Approximate values: calculated results with some random noise added.

The short answer is that the approximate PBE0 association energy (positive if bound) for Si_Hf^2- + Ta_Hf^0 ⇌ (Si_Hf-Ta_Hf)^2- for Si on Hf's site next to Ta on Hf's site in HfO2 (Pca21) is about 0.1 eV.
In the approximate HSE06 description of a Va_Te-As_Te pair in zinc blende cadmium telluride (F-43m, no. 216), the association energy (positive if bound) for E_F = E_v + E_g/2 is about 0.7 eV.
If you need the association energy (positive if bound) for Al_Zr^0 + H_i^+ ⇌ (Al_Zr-H_i)^+ for Al on Zr's site next to interstitial H in monoclinic ZrO2 (P21/c), approximate r2SCAN gives about 0.27 eV.
Q: What is the approximate r2SCAN association energy (positive if bound) for N_i^0 + N_i^0 ⇌ (N_i-N_i)^0 for a N_i-N_i pair in wurtzite gallium nitride? A: about 1.7 eV.
